Calculated results with some random noise added

approximate HSE06 predicts that As_i(+1) in silicon (remark: In r2SCAN a form with the displaced host atom further from the guest, or the host further rearranged, lies up to 0.1 eV below the lowest compact form) has a kinetic barrier to long-range diffusion (in all three dimensions) of 0.47 eV.